Surrogate-model predictions

Formula, Theory, Remark, Separation work [J/m²]
Pm-3m BaSnO3(100) on F-43m GaAs(100), ML-r2SCAN+rVV10, -, 1.4
film of orthorhombic V6Si5(010) on rhombohedral KLaO2(10-14), ML-r2SCAN+rVV10, this method failed a lab check: work of separation, 1.1